Estimates, from a fitted model

Each compound, then its ML-estimated tensile modulus [GPa]
Mn0.25Ti0.75C0.98 = 429
SnGe3Se2.8S1.2 = 43.0
Mg2.76Zn0.24Sb1.5Bi0.49Te0.01 = 40.0
K9Al7As10 = 34.3
Ba0.42Ni4Sb5.93Sn6.07 = 115
TiZrVNbC4 = 447
Fe2PtB2 = 237
Ru2AlC = 299
ZrCu2Si2 = 199
Fe2.66Ge1.34N0.95 = 181
ScCoAs (#216) = 188
CoSn1.9Zn0.1 = 151
CMo = 546
Ti0.94Ce0.06Co = 149
Co2MnSn0.84Sb0.16 = 197
CaCo1.7Ni0.3As2 = 109